formula, symmetry, theory, tensile modulus [GPa]
Mn13Al2, P-1, ML-GGA-PBEsol, 251
ScZr2Al, P4/mmm, ML-GGA-PBEsol, 119
CuP2AsSe2, I-4m2, ML-r2SCAN+rVV10, 55
BaSnSiS4, P21/m, ML-r2SCAN+rVV10, 36.2
Ba2IrPdIn4, Amm2, ML-r²SCAN, 63
Ba2OBr2, Ibam, ML-r2SCAN+rVV10, 28.0
MnTl5V3F22, P-31c, ML-r2SCAN+U+rVV10, 24.8
CaRuSn2, Cmcm, ML-r²SCAN, 102